gadolinium hafnate (Fd-3m, No. 227), O vacancy hopping, ion charge: -2, path: the easiest / ML-r2SCAN on a learned potential's paths / migration barrier 0.63 eV